Machine-learning estimates, not calculations

We ran estimated r²SCAN+rVV10 on I4/mmm Rb2HgO2(001) on R-3m NaN3(01-12) and found that its work of separation W$_{sep}$ is 0.2 J m⁻².